Estimates, from a fitted model

For each compound: ML-estimated lattice constant a [Å]; ML-estimated total thermal conductivity [W/m·K]
Ti0.43Cr0.57O2 (No. 136) | 4.410, 5.0
I4/mmm Sr3Cu2Cl2O4 | 3.943, 3.13
Ti3Ni20As6 (No. 225) | 8.66, 3.47
Eu2OsSe4 (No. 121) | 9.66, 1.45
R-3m Li2MnMgF6 | 5.189, 2.94
F-43m SmCu4Pb | 7.07, 13.1
R-3 Lu6MoS12 | 10.58, 1.57
Fm-3m SiMn3F8 | 6.84, 2.04
MgGeIn2As4 (No. 121) | 5.956, 5.6
Pm-3m Tb3GaSb | 5.456, 8.6
Ce3P4Pd3 (No. 220) | 6.58, 2.36
NaK2CoO2 (No. 139) | 5.396, 1.51
V0.75Nb2.25Co1.005S6 (No. 182) | 5.868, 2.96
P-3c1 Co3.84Fe0.16Nb2O9 | 5.194, 2.56
Zr2CuH5 (No. 130) | 4.476, 22.2
I4/mmm Ga0.08Rh1.92Si2Tb | 4.012, 22.5
BaPrFeAg0.8Cu0.2O5.15 (No. 123) | 3.998, 2.38
Al0.6Fe1.3Ga0.04Pt0.06 (No. 221) | 4.863, 15.0
Na0.98Fe0.12Co0.88O2 (No. 166) | 3.024, 8.0
I4/mmm K0.893Cs0.057Ni2Se2 | 3.982, 2.63
YbLa2ClO4 (No. 123) | 3.969, 2.86
Ba8Cu5.06Al2.984Si4.476Ge32.76Sn0.6 (No. 223) | 10.64, 8.7
Cs4Ge23 (No. 223) | 10.55, 5.8
TbCd4Sb12 (No. 204) | 9.48, 3.39